compound & space group & system & functional & remark & result \\
\hline
In$_{0.375}$Ga$_{0.625}$As$_{0.1875}$P$_{0.8125}$/In$_{0.0625}$Al$_{0.6875}$Ga$_{0.25}$P heterojunction, (001) orientation, at the in-plane lattice constant of GaAs & - & - & ML-HSE06 + SOC & this method failed a lab check & conduction-band offset (In$_{0.0625}$Al$_{0.6875}$Ga$_{0.25}$P minus In$_{0.375}$Ga$_{0.625}$As$_{0.1875}$P$_{0.8125}$) -0.24 eV \\
K2CaCdSiP3 & P321 & - & ML-r2SCAN+rVV10 & - & κ$_L$ (avg., isotopically pure, 300 K, r2SCAN-BTE) 1.85 W/(m K) \\
intermetallic Zr$_3$Cr$_{13}$ & Amm2 & - & ML-DFT-r2SCAN & - & formation energy 0.12 eV/atom \\
non-crystalline Hf-Ba-Ti-O (cation ratio Hf:Ba:Ti = 50:38:12) & - & - & ML-r2SCAN with HSE06's shift & a learned potential made the glass; this method failed a lab check & predicted Tauc gap 4.79 eV \\
Sb(0001) on Ti-terminated 312 MAX-type Ti$_3$AlC$_2$(0001) & - & - & ML-r2SCAN+rVV10 & this method failed a lab check & work of separation (WoS) 2.13 J m⁻² \\
amorphous Ge42Zr27Mg24Bi7 oxide & - & - & ML-r2SCAN+rVV10 & a learned potential made the glass & density 4.83 g cm⁻³ \\
cubic GaAs(111)B/tetragonal Ti$_4$O$_5$(101) stack & - & - & ML-r2SCAN+rVV10 & this method failed a lab check & work of interfacial separation 2.81 J m⁻² \\
GaAs(110) contacted by CoSn$_2$ & - & - & ML-DFT-r2SCAN & - & interface energy per unit area 0.74 J m⁻² \\
titanium carbide & Fm$\bar{3}$m & - & ML-PBEsol + SOC & - & resistivity ρ at 300 K 12.1 uOhm cm \\
cubic BeTe(110) on orthorhombic HfGeTe$_4$(010), fit 2 & - & - & ML-r2SCAN+rVV10 with HSE06 band edges & - & valence-band offset (BeTe minus HfGeTe$_4$) -0.68 eV \\
titanium iron ruthenium silicide (TiFe$_8$Ru$_2$Si$_9$) & R$\bar{3}$m & - & ML-DFT-r2SCAN & - & Drude plasma frequency 2.53 eV \\
AlGaAs (Al content 37.5%)/HgMgS (Hg content 12.5%) heterojunction, (001) orientation, at the in-plane lattice constant of GaAs & - & - & ML-HSE06 + SOC & this method failed a lab check & valence-band offset (Al$_{0.375}$Ga$_{0.625}$As minus Hg$_{0.125}$Mg$_{0.875}$S) 1.94 eV \\
Ba$_2$CdSeO$_6$ & R$\bar{3}$ & - & ML-r2SCANh & - & high-frequency dielectric constant 4.11 \\
potassium rubidium plutonium sulfide (K$_2$Rb$_4$Pu$_3$S$_9$) & C2/m & (100) slab & ML-DFT-r2SCAN & - & valence band maximum below the vacuum level 3.50 eV \\
magnesium zirconium sulfide (Mg$_2$ZrS$_4$) & P4$_1$22 & - & ML-DFT-r2SCAN & - & effective mass of a hole (m*$_h$) 1.47 m_e \\
KSrTaTcO6 & Cmmm & Sr and Tc on each other's sites, charge: 0 & ML-DFT-r2SCAN & - & energy required to interchange two atoms on nearby lattice sites 5.17 eV \\
LaBS$_3$ & P2$_1$/m & neutral La vacancy, La-rich & ML-DFT-r2SCAN & - & formation energy E$_f$ 8.51 eV \\
Hf(0001) on Ti-terminated 312 MAX-type Ti$_3$SiC$_2$(0001) & - & - & ML-r2SCAN+rVV10 & this method failed a lab check & work of separation (WoS) 4.22 J m⁻² \\
Im-3m Ra(111) on P63mc InN(0001)A & - & - & ML-r2SCAN+rVV10 with HSE06 band edges & this method failed a lab check & electron injection barrier -0.67 eV \\
amorphous Ge84B16 & - & - & ML-DFT-r2SCAN & a learned potential made the glass & formation energy relative to the pure elements 0.25 eV/atom \\
non-crystalline silicon-antimony-tellurium (19 at.% Si, 41 at.% Sb and 40 at.% Te) & - & - & ML-DFT-r2SCAN & a learned potential made the glass & static relative permittivity ε$_r$ 26.3 \\
intermetallic ZrMo$_3$(212) & P4/mmm & - & ML-DFT-r2SCAN & - & WF 3.76 eV \\
gallium phosphate & Cmmm & - & ML-DFT-r2SCAN & - & modulus of rigidity (G) 157 GPa \\
RbOH·3H$_2$O(010) & P2$_1$/c & from the bulk band edges & ML-DFT-HSE06 & - & valence band maximum below the vacuum level 6.88 eV \\